Estimated by a model fitted to DFT

the WB(001) [I4_1/amd]/Nb6C5(021) [C2/m] interface was studied in ML-estimated r2SCAN+rVV10, where its work of separation equals 3.04 J/m².
Within ML-estimated r2SCAN+rVV10, the Y4C5(110) [Pbam]/CuAu(101) [P4/mmm] interface is found to have a work of separation of 2.12 J/m².
Within ML-estimated r2SCAN+rVV10, the Ta2C(0001) [P-3m1]/TaRu(110) [P4/mmm] interface is found to have a work of separation of 5.63 J/m².
the CdZnTe2(001) [P-4m2] [zincblende (100)]/BaS(100) [Fm-3m] interface was studied in ML-estimated r2SCAN+rVV10, where its work of separation equals 0.68 J/m².
Within ML-estimated r2SCAN+rVV10, the SiC(110) [F-43m]/CuRhO2(10-14) [R-3m] interface is found to have a work of separation of 3.8 J/m².
Within ML-estimated r2SCAN+rVV10, the PtGeSe(010) [Pca2_1]/CaSe(100) [Fm-3m] interface is found to have a work of separation of 0.62 J/m².
Within ML-estimated r2SCAN+rVV10, Al(001) on W5Si3(101) (W5Si3 structure) (remark: this method has passed no lab check, and failed one on pairs that react) is found to have a work of separation of 3.24 J/m².
the Nb2Se3(10-1) [P2_1/m]/Ta3Al2C(110) [P4_132] interface was studied in ML-estimated r2SCAN+rVV10, where its work of separation equals 1.9 J/m².